* BaRhSbO6 (P312), Si_{Sb}: an ML model of the study of a defect (r2SCAN, against HSE06's band edges, with one trapped carrier's self-interaction removed) (remark: further charges may be stable) mid-gap defect formation energy in the most favourable chemical-potential limit 1.90 eV
* MgF2 (P42/mnm), Ho on Mg's site, in the growth that favours it most: ML-r2SCAN with HSE06 band edges (remark: further charges may be stable) energy of defect formation with the Fermi level at the gap centre -1.25 eV
* HfTa3Hg2GeO10 (R-3), O_{i}, under the most favorable growth conditions for the defect: ML-r2SCAN with HSE06 band edges (remark: further charges may be stable) energy of defect formation with the Fermi level at the gap centre 1.00 eV
* NiV3O6 (R-3), Cl_{O}, under the most favorable growth conditions for the defect: ML-r2SCAN with HSE06 band edges (remark: further charges may be stable) energy of defect formation with the Fermi level at the gap centre 2.01 eV
* VRuAs (F-43m), Se_{As}, under the most favorable growth conditions for the defect: ML-r2SCAN with HSE06 band edges (remark: further charges may be stable) energy of defect formation with the Fermi level at the gap centre 1.13 eV
* ScGeTe4 (P-1), Sc_{Ge}, under the most favorable growth conditions for the defect: ML-r2SCAN with HSE06 band edges (remark: further charges may be stable) energy of defect formation with the Fermi level at the gap centre 0.88 eV
* Rb3TeF (Pm-3m), H_{i}: an ML model of the study of a defect (r2SCAN+rVV10, against HSE06's band edges) (remark: further charges may be stable) mid-gap defect formation energy in the most favourable chemical-potential limit 1.88 eV
* Ag2MgIn2S5 (Cm), V_{S}, under the most favorable growth conditions for the defect: ML-r2SCAN with HSE06 band edges (remark: further charges may be stable) energy of defect formation with the Fermi level at the gap centre 1.24 eV
* Ge3N4 (Fd-3m), V_{N}, under the most favorable growth conditions for the defect: ML-r2SCAN with HSE06 band edges (remark: further charges may be stable) energy of defect formation with the Fermi level at the gap centre 1.79 eV
* BaS3 (P-421m), Se_{S}, under the most favorable growth conditions for the defect: ML-r2SCAN+rVV10 with HSE06 band edges (remark: further charges may be stable) energy of defect formation with the Fermi level at the gap centre 0.12 eV
* Te (P3121), Se_{Te}, under the most favorable growth conditions for the defect: ML-r2SCAN+rVV10 with HSE06 band edges (remark: further charges may be stable) energy of defect formation with the Fermi level at the gap centre 0.08 eV
* CaMnSe2 (P-4m2), Sb_{Se}, under the most favorable growth conditions for the defect: ML-r2SCAN+rVV10 with HSE06 band edges (remark: further charges may be stable) energy of defect formation with the Fermi level at the gap centre 1.70 eV
* Be2Cd2TeSe3 (P1), Te vacancy, in the growth that favours it most: ML-r2SCAN+rVV10 with HSE06 band edges (remark: further charges may be stable) energy of defect formation with the Fermi level at the gap centre 1.73 eV
* Ag2InBS4 (I-4), Sn_{In}, under the most favorable growth conditions for the defect: ML-r2SCAN with HSE06 band edges (remark: further charges may be stable) energy of defect formation with the Fermi level at the gap centre 0.61 eV
* SiB3 (Imma), P on Si's site, in the growth that favours it most: ML-r2SCAN with HSE06 band edges (remark: further charges may be stable) energy of defect formation with the Fermi level at the gap centre 0.90 eV
* KCdZnO4 (Cmcm), F on O's site, in the growth that favours it most: ML-r2SCAN with HSE06 band edges (remark: further charges may be stable) energy of defect formation with the Fermi level at the gap centre 0.53 eV
* Ca2Ta2O7 (C2/m), Ti_{Ta}, under the most favorable growth conditions for the defect: ML-r2SCAN with HSE06 band edges (remark: further charges may be stable) energy of defect formation with the Fermi level at the gap centre 0.27 eV
* Bi2MgSe4 (R-3m), Zr on Bi's site, in the growth that favours it most: ML-r2SCAN+rVV10 with HSE06 band edges (remark: further charges may be stable) energy of defect formation with the Fermi level at the gap centre 0.20 eV
* CaSnO3 (R-3), Cr on Sn's site, in the growth that favours it most: ML-r2SCAN with HSE06 band edges (remark: further charges may be stable) energy of defect formation with the Fermi level at the gap centre 0.83 eV
* LaVO4 (I41/amd), Ca_{La}: an ML model of the study of a defect (r2SCAN, against HSE06's band edges, with one trapped carrier's self-interaction removed) (remark: further charges may be stable) mid-gap defect formation energy in the most favourable chemical-potential limit 0.96 eV
* Sr3GeO (Pnma), Sb_{Ge}, under the most favorable growth conditions for the defect: ML-r2SCAN+rVV10 with HSE06 band edges (remark: further charges may be stable) energy of defect formation with the Fermi level at the gap centre 0.20 eV
* LiInTe2 (I-42d), interstitial In, in the growth that favours it most: ML-r2SCAN+rVV10 with HSE06 band edges (remark: further charges may be stable) energy of defect formation with the Fermi level at the gap centre 1.51 eV
* BeZnHf2As4 (I-4), Tm_{Zn}, under the most favorable growth conditions for the defect: ML-r2SCAN with HSE06 band edges (remark: further charges may be stable) energy of defect formation with the Fermi level at the gap centre 1.72 eV
* BaAg2SnSeS3 (P1), La_{Ba}, under the most favorable growth conditions for the defect: ML-r2SCAN+rVV10 with HSE06 band edges (remark: further charges may be stable) energy of defect formation with the Fermi level at the gap centre 1.18 eV
* ordered Mg0.25Zn0.75Se (P-43m), Al_{Zn}, under the most favorable growth conditions for the defect: ML-r2SCAN with HSE06 band edges (remark: further charges may be stable) energy of defect formation with the Fermi level at the gap centre -0.40 eV
* BeS (F-43m), Sn_{Be}: an ML model of the study of a defect (r2SCAN, against HSE06's band edges) (remark: further charges may be stable) mid-gap defect formation energy in the most favourable chemical-potential limit 2.93 eV
* ZnGeSbAs (Cc), Sb vacancy, in the growth that favours it most: ML-r2SCAN+rVV10 with HSE06 band edges (remark: further charges may be stable) energy of defect formation with the Fermi level at the gap centre 1.62 eV
* Cs9Er2Ni2Sb5 (P63/mmc), V_{Sb}, under the most favorable growth conditions for the defect: ML-r2SCAN+rVV10 with HSE06 band edges (remark: further charges may be stable) energy of defect formation with the Fermi level at the gap centre 1.69 eV
* CuAlBr4 (Pna21), Se_{Br}: an ML model of the study of a defect (r2SCAN+rVV10, against HSE06's band edges) (remark: further charges may be stable) mid-gap defect formation energy in the most favourable chemical-potential limit 0.87 eV
* Lu3Ga5O12 garnet, Si_{Ga}, under the most favorable growth conditions for the defect: ML-r2SCAN with HSE06 band edges (remark: further charges may be stable) energy of defect formation with the Fermi level at the gap centre -1.26 eV
* FePO3 (P21/c), Ge_{P}, under the most favorable growth conditions for the defect: ML-r2SCAN+rVV10 with HSE06 band edges (remark: further charges may be stable) energy of defect formation with the Fermi level at the gap centre 1.06 eV
* AgZnInS3 (Cm), interstitial H, in the growth that favours it most: ML-r2SCAN with HSE06 band edges (remark: further charges may be stable) energy of defect formation with the Fermi level at the gap centre 1.14 eV